Calculated results with some random noise added

baddeleyite-type hafnia, Sc-Zr pair (Sc_{Hf}–Zr_{Hf}) | approximate hybrid DFT (HSE06) | binding energy (energy released on pairing) for neutral pair from neutral constituents: 0.13 eV
4H-silicon carbide, O-S pair (O_{C}–S_{C}) | approximate hybrid DFT (HSE06) (remark: O_C–S_C(+4) may not be converged) | binding energy (energy released on pairing) for (O_{C}–S_{C})⁴⁺ from O_{C}²⁺ + S_{C}²⁺: -1.54 eV